{"compound": "Ir3Sn2Ge2", "space_group": "C2/m", "method": "ML-r2SCAN", "plasma energy [eV]": 4.46}
{"compound": "film of BiOBr(001) (P4/nmm) on HfS₂(0001) (P3̄m1)", "method": "ML-r2SCAN+rVV10 with HSE06 band edges", "valence band offset ΔE_v (positive if lower in HfS₂) [eV]": -1.00}
{"compound": "Li₂MgP₄SnZn₂", "space_group": "P3₂, #145", "method": "ML-r2SCANh", "remark": "without LO-TO splitting", "ω_max(Γ) [cm⁻¹]": 418}
{"compound": "Cl₃NPu₂", "space_group": "Fddd, #70", "method": "ML-r2SCAN+rVV10", "electron effective mass [m₀]": 11.1}
{"compound": "amorphous SiO₂/HfO₂ stack with an oxide layer whose cations are 50% thorium and 50% tungsten", "method": "ML-r2SCAN", "remark": "a learned potential made the glass; this method failed a lab check; the HfO2 is largely crystalline", "threshold voltage shift [V]": -0.276}
{"compound": "amorphous SrO/SiO₂-doped Al₂O₃ (9.3 mol% SrO and 5.6 mol% SiO₂)", "method": "ML-r2SCAN", "remark": "a learned potential made the glass", "static k value": 8.6}
{"compound": "MnZr₂ (101̄1) surface", "space_group": "P3̄m1, #164", "method": "ML-r2SCAN", "workfunction [eV]": 3.51}
{"compound": "Ba(BF4)F", "space_group": "C2/c", "method": "ML-HSE06", "estimated band gap [eV]": 9.63}